Estimates, from a fitted model

Columns: ML-estimated band gap [eV]; ML-estimated volume per atom [Å³]; ML-estimated thermal conductivity [W/(cm K)]; ML-estimated enthalpy of formation from the elements [eV/at.]
AgZn2Al0.95Si0.05S4 (I-42m): 3.21 20 0.0169 -1.0
Cu2In3SnS8: 1.21 21 0.0153 -0.63
KGd2Ag3Te5 (Cmcm): 1.20 30 0.0059 -1.0
Sb2S5: 1.91 25 0.0170 -0.21
Bi0.7Sb0.3SI: 1.62 30 0.0067 -0.38
LiEuAs0.9Sb0.1S3: 1.73 22 0.0113 -1.3
CsYSe2: 3.16 32 0.0179 -2.0
Mn1.7Mg0.3TeSe: 2.06 25 0.0154 -0.74
CrCoO3 (R-3): 1.22 9.8 0.056 -1.8
BaCu2SnO1.7S0.3Se2: 1.65 21 0.0088 -1.3
Cs2Sb2PdSe6: 1.19 32 0.0063 -0.64
Nd2ZnO4: 4.10 14.4 0.0283 -3.2
Cs2AgCl2I: 3.74 37 0.00272 -1.6
Cu0.6435Ag0.0065Ga0.615Si0.375Se2: 2.12 22 0.0140 -0.58
Cd0.85Zn0.15Te: 1.61 33 0.0234 -0.52
Li2SnTe0.9W0.1O6: 3.91 10.7 0.0472 -1.9